| Crystal | Functional | Result |
|---|---|---|
| Fm-3m SrF2(110) on R-3m YOF(0001) | ML-r²SCAN+rVV10 with HSE06 band edges | valence-band offset (SrF2 minus YOF) -2.24 eV |
| AlPO4 (0001)/AlGaN2 (010) [wurtzite (10-10)] stack | ML-r²SCAN+rVV10 with HSE06 band edges | valence-band offset (AlPO4 minus AlGaN2) -2.02 eV |